crystal  space group  case  theory  remark  defect formation energy with E$_F$ halfway between the VBM and CBM [eV]
AlSr$_2$O$_3$Br  #14  $\mathrm{V_{Br}}$, in the growth that favours it most  ML-r2SCAN with HSE06 band edges  further charges may be stable  -0.1
SnHf$_2$SeS$_3$O$_2$  #14  $\mathrm{S_{Sn}}$, in the growth that favours it most  ML-r2SCAN+rVV10 with HSE06 band edges  further charges may be stable  2.6